Surrogate-model predictions

With estimated HSE06, we obtain for a complex of a Zn_Si substitution and a Cu interstitial in alpha-quartz SiO2 (P3221) (remark: shallow levels aren't counted) a transition level below conduction band (0/-1) of 5.26 eV.
With ML-HSE06, we obtain for a Fe atom occupying a Zn site next to Hf in place of one Zn atom in wurtzite ZnO (remark: shallow levels aren't counted) a CBM-referenced depth of ε(+3/+2) of 1.7 eV.
With ML-estimated HSE06, we obtain for the B-on-In substitution and the Ga_P substitutional defect side by side in zinc-blende InP (F-43m) (remark: shallow levels aren't counted) a CBM-referenced depth of ε(-1/-2) of 0.1 eV.
Calculations on Mg substituting for C adjacent to substitutional Nb on the C site in 4H-SiC (P63mc) with surrogate HSE06 (remark: shallow levels aren't counted) yield a charge transition level (+1/0) below the conduction band minimum of 1.7 eV.
Calculations on Zn on Sn's site next to interstitial K in rutile SnO2 with ML-estimated HSE06 (remark: shallow levels aren't counted) yield a charge transition level (+2/+1) below the conduction band minimum of 2.82 eV.
Calculations on iron substituting for hafnium next to scandium at a hafnium site in baddeleyite-type HfO2 with ML-predicted HSE06 (remark: shallow levels aren't counted) yield an energy of the +1/0 transition below the conduction band bottom of 5.16 eV.
With ML-HSE06, we obtain for a complex of Cr at an interstitial site and an extra Fe atom between lattice sites at nearest-neighbour separation in diamond (C) (remark: shallow levels aren't counted) a transition level below conduction band (0/-1) of 0.42 eV.
Calculations on a single Sc atom replacing Mg directly beside one C atom in an interstitial position in rock-salt MgO with estimated HSE06 (remark: shallow levels aren't counted) yield a transition level below conduction band (+2/+1) of 3.82 eV.
With ML-HSE06, we obtain for Sb at a site normally held by Si immediately neighbouring an extra Co atom between lattice sites in diamond cubic Si (Fd-3m) (remark: shallow levels aren't counted) a +1/0 transition level relative to the CBM (downward) of 0.16 eV.
With estimated HSE06, we obtain for a complex of La substituting for Si and a single La atom replacing Si at nearest-neighbour separation in β-Si3N4 (remark: shallow levels aren't counted) a charge transition level (+2/+1) below the conduction band minimum of 5.51 eV.
With ML-HSE06, we obtain for the nearest-neighbour pair of an interstitial Ga atom and a single O interstitial in wurtzite GaN (remark: shallow levels aren't counted) a charge transition level (+3/+1) below the conduction band minimum of 1.99 eV.
With ML-HSE06, we obtain for a nearest-neighbor pair of P replacing a Be atom and B at a Be site in bromellite (BeO) (remark: shallow levels aren't counted) a E_C − ε(0/-2) of 2.11 eV.
Calculations on a complex of a single Fe atom replacing Ga and a single As vacancy at nearest-neighbour separation in zinc-blende GaAs with ML-estimated HSE06 (remark: shallow levels aren't counted) yield a E_C − ε(0/-1) of 0.35 eV.
Calculations on a nearest-neighbor pair of a Ti_Ga substitution and Mn at a Ga site in crystalline InGaZnO4, with Ga and Zn ordered in rows with estimated HSE06 (remark: shallow levels aren't counted) yield a +3/+2 thermodynamic level below the CBM of 2.92 eV.
Calculations on the 1NN complex of Sn on the Zn sublattice with a single H interstitial in zinc-blende ZnSe with estimated HSE06 (remark: shallow levels aren't counted) yield an energy of the +3/+1 transition below the conduction band bottom of 1.82 eV.
With ML-HSE06, we obtain for one Li atom in place of a host Ga atom adjacent to Cl substituting for O in beta-Ga2O3 (C2/m) (remark: shallow levels aren't counted) a distance of the +1/0 level below the conduction band of 3.03 eV.